# Values estimated by a neural network (not simulated directly)

- monolayer BiOBr on Au(110): ML-r²SCAN+rVV10 unrelaxed work of separation 0.45 J/m²
- Sc4Ir2Pt (space group R-3m), (10-11)-oriented surface: ML-r²SCAN+rVV10 surface energy 1.84 J/m2